ML estimates for materials that may not exist (not calculations).

When Rb2KAu3Sb2 (P-1) is calculated with ML-HSE06, the predicted energy gap is 1.50 eV.